Machine-learning estimates for real and hypothetical materials (not first-principles results)

ML-DFT-r2SCAN gives Sc9In3N2 in P-3m1 an average linear thermal expansion coefficient at 300 K of 10.4 10⁻⁶/K.